Values estimated by a neural network (not first-principles results).

compound; theory; remark; formation energy [eV/atom]
a-Si37As4Se59; ML-r2SCAN+rVV10; a learned potential made the glass; -0.3
amorphous Ba17Hf44In39; ML-r2SCAN+rVV10; a learned potential made the glass; -0.1
amorphous 72.5Ga2O3·11In2O3·16.5ZnO; ML-r2SCAN+rVV10; a learned potential made the glass; -1.9
amorphous Fe58Ni31P11; ML-r²SCAN; a learned potential made the glass; -0.1
a-Ge41Sb23Te36; ML-r2SCAN+rVV10; a learned potential made the glass; 0.1
a-Pb5B37C35N23 (2.542 g/cm3); ML-r2SCAN+rVV10; a learned potential made the glass; -0.2
amorphous As51Ge9Te26S14; ML-r2SCAN+rVV10; a learned potential made the glass; 0.1
amorphous Ni84Al16; ML-r²SCAN; a learned potential made the glass; -0.1
amorphous Si65H17C18 at 2.045 g/cm³; ML-r2SCAN+rVV10; a learned potential made the glass; 0.2
amorphous Nb67Co33 oxide; ML-r2SCAN+rVV10; a learned potential made the glass; -2.6
amorphous 54.3HfO2·35.1GeO2·6.4Nb2O5·4.3SiO2; ML-r2SCAN+rVV10; a learned potential made the glass; -2.9
amorphous 46.5Al2O3·28.9La2O3·24.6TiO2; ML-r2SCAN+rVV10; a learned potential made the glass; -3.4
amorphous 86ZrO2·14WO3; ML-r2SCAN+rVV10; a learned potential made the glass; -3.4
amorphous 25.7In2O3·35.7SnO2·17.1Al2O3·21.4SiO2; ML-r2SCAN+rVV10; a learned potential made the glass; -2.3
amorphous 59.5SiO2·37.9SrO·2.6Al2O3; ML-r2SCAN+rVV10; a learned potential made the glass; -3.2
a-Si0.59Bi0.36B0.05O1.013N0.522; ML-r2SCAN+rVV10; a learned potential made the glass; -1.8